ML estimates for real and hypothetical materials.

ML-r2SCAN+rVV10 gives the (12-1) Ta2Bi2O surface [P1] a surface energy of 0.63 J/m². ML-HSE06 + SOC predicts that In0.8125Ga0.1875As0.875Sb0.125/In0.6875Ga0.3125As on InP(001) (remark: this method failed a lab check) has an electron barrier from the first layer into the second of 0.01 eV.